Estimates for ideal, clean interfaces

Compound  Theory  Remark  Result
AlB2(10-11) on a Ta(100) substrate  surrogate r2SCAN+rVV10  -  ideal work of separation (W_sep) 3.85 J/m^2
PtSe2(0001) on a SrTl(111) substrate  surrogate r2SCAN+rVV10  -  ideal work of separation (W_sep) 1.14 J/m^2
MoP(0001) on a ScRh3(111) substrate  surrogate r2SCAN+rVV10  -  ideal work of separation (W_sep) 4.78 J/m^2
ZrMo2(100) on a MgGeN2(010) substrate  surrogate r2SCAN+rVV10  this method failed a lab check: work of separation  ideal work of separation (W_sep) 3.32 J/m^2
Nb2Se3(10-1) on a CsCl(110) substrate  surrogate r2SCAN+rVV10  this method failed a lab check: work of separation  ideal work of separation (W_sep) 0.38 J/m^2
Pbcn Rh2O3(100) on P-3m1 MgO2H2(0001)  surrogate r2SCAN+rVV10  -  ideal work of separation (W_sep) 0.9 J/m^2
WSi2(001) on a PtP2(100) substrate  surrogate r2SCAN+rVV10  this method failed a lab check: work of separation  ideal work of separation (W_sep) 2.42 J/m^2
interface between Cu(001) and α-MoB-structured MoB(110)  surrogate r2SCAN+rVV10  this method has passed no lab check, and failed one on pairs that react  separation work 3.33 J/m^2